These calculated values have been blurred a little, so none is exact

zircon-type O4SiZr (#141), In_{i} migration, +1 charge state / approximate r²SCAN / migration barrier (along [0 0 1]): 0.1 eV
zincblende CSi, O at the C position next to the H interstitial / approximate HSE06 / binding energy (positive if they attract) (O_C(+2) + H_i(+1) → O_C–H_i(+3)): -0.73 eV
Si-I, As substitutional next to a B substitutional / approximate HSE06 / binding energy (positive if they attract) (between neutral defects): 1.25 eV
beta-Ga2O3 (#12), Al at the Ga position next to S at the O position / approximate HSE06 (remark: the host may rearrange around Al_Ga–S_O(+4)) / transition level above valence band (+4/+2): 1.44 eV
2H-WSe2 (P63/mmc), O on Se's site next to P on Se's site / approximate HSE06 / binding energy (positive if they attract) (O_Se(0) + P_Se(0) → O_Se–P_Se(0)): 0.24 eV
AlN (P63mc), Ni migration by the interstitial mechanism, wurtzite, charge +2, unpaired electrons: 2 / approximate HSE06 / migration barrier (within the (0 0 1) plane): 1.5 eV
zincblende InP, Zn at the In position next to a missing In atom / approximate HSE06 (remark: Zn_In–v_In(0) can rearrange into a lower defect; the host may rearrange around Zn_In–v_In(0); Zn_In–v_In can rearrange into a lower defect; v_In(0) can rearrange into a lower defect; the host may rearrange around v_In(0); v_In can rearrange into a lower defect) / binding energy (positive if they attract) (Zn_In(-1) + v_In(0) + h⁺ → Zn_In–v_In(0)): 1.69 eV
zinc-blende GaAs (F-43m), C on As's site next to Te on As's site / approximate HSE06 / binding energy (positive if they attract) (between neutral defects): 1.54 eV